compound, symmetry, method, remark, result
Os2CaO6, P-31m, "ML-HSE06, on the structure from r²SCAN", -, ion-clamped dielectric constant 5.80
TiHf2S6, P63/mmc, ML-r2SCAN meta-GGA, -, hole effective mass mp* 0.61 m_e
GeSb8Te7S6, P-1, ML-r2SCAN meta-GGA, -, hole effective mass mp* 0.44 m_e
two-layer V2Te2O7F2, -, ML-r²SCAN+rVV10, this method failed a lab check, work of separation 0.795 J/m2
LuRhO3, P1, ML-r2SCAN meta-GGA, -, elastic shear modulus 77 GPa
"Ge/Si0.28125Ge0.71875, coherently strained to (001)-oriented Si", -, ML-HSE06 + SOC, this method failed a lab check, valence band offset Ev(first layer) − Ev(second layer) 0.31 eV
BaZnOS (010)/Cu2ZnSnSe4 (001) interface, -, ML-r²SCAN+rVV10 with HSE06 band edges, -, valence band offset Ev(film) − Ev(substrate) -1.48 eV
MnAl4O8, R-3m, ML-HSE06 hybrid DFT, -, predicted band gap 3.42 eV
Bi4P4Se8S7O, P-1, ML-HSE06 hybrid DFT, -, ion-clamped dielectric constant 7.28
Nd5SbSe4(0 1 0) surface, Immm, ML-r2SCAN meta-GGA, -, vacuum work function 2.73 eV
amorphous Si83Y17 oxynitride with 6% N, -, ML-r²SCAN+rVV10, a learned potential made the glass, volumetric mass density 2.83 g/cc
CsB3Se5, P21, ML-r2SCAN meta-GGA, -, hole effective mass mp* 2.24 m_e